# Learned estimates of DFT results for real and hypothetical materials

ML-r2SCAN meta-GGA predicts that Ir<sub>3</sub>Li<sub>9</sub>N<sub>2</sub>O<sub>9</sub> in R-3m, #166 has an absolute value of the spin polarization at E<sub>F</sub> of 4 %.